Machine-learning estimates, not calculations

Crystal; Functional; Work of separation [J/m²]
hexagonal YSi2 (11-20) on top of trigonal Zr5Te6 (10-10); ML-estimated r2SCAN+rVV10; 1.24